{"formula": "amorphous 57.8Al2O3–25.7Ta2O5–16.5SiO2 (mol%)", "xc": "ML-HSE06 hybrid DFT", "remark": "a learned potential made the glass", "predicted electronic gap counting tail states [eV]": 5.03}
{"formula": "amorphous Ge25S47Te28", "xc": "ML-r²SCAN+rVV10", "remark": "a learned potential made the glass", "per-atom formation energy [eV per atom]": -0.15}
{"formula": "Be2O2SSeSr2", "sg": "No. 15", "case": "O monovacancy (VO)", "xc": "ML-HSE06 hybrid DFT", "remark": "further charges may be stable", "(+/0) thermodynamic transition level above the valence band edge [eV]": 2.26}
{"formula": "SrSnO3–SrHfO3 heterointerface, (001) orientation, at the in-plane lattice constant of KTa0.25Nb0.75O3", "xc": "an ML model of a dielectric-dependent hybrid with spin–orbit coupling", "remark": "this method failed a lab check", "ΔEc (second layer relative to the first layer) [eV]": 2.12}